Surrogate-model predictions

{"compound": "ε-GaSe(0001) with a neodymium antimonide (100) overlayer", "method": "ML-estimated r2SCAN+rVV10", "remark": "this method failed a lab check: work of separation", "work of separation per unit area [J m-2]": 0.3}
{"compound": "antimony telluride (0001) with a thorium mononitride (111) overlayer", "method": "ML-estimated r2SCAN+rVV10", "remark": "this method failed a lab check: work of separation", "work of separation per unit area [J m-2]": 1.8}